Surrogate-model predictions

| Formula | Theory | Remark | Work of separation [J/m²] |
|---|---|---|---|
| V(110) on an YB-terminated YB$_2$(11$\bar{2}$1) (aluminium diboride type) substrate | ML-predicted r2SCAN+rVV10 | this method has passed no lab check, and failed one on pairs that react | 4.31 |